ML estimates (not first-principles results).

Compound, Space group, Functional, Long-wavelength refractive index
MnZr2O6, C2/c, ML-r2SCAN+U shifted to the HSE06 gap, 2.30
Ni9FeO20, P-1, ML-r2SCAN+U+rVV10 shifted to the HSE06 gap, 2.81